Machine-learning estimates, not calculations

Be on Hf's site next to Ti on Hf's site in monoclinic HfO2 in P21/c was studied in ML-predicted HSE06 (remark: shallow levels aren't counted), where its charge-state transition level (3-/4-) under the CBM equals 0.05 eV.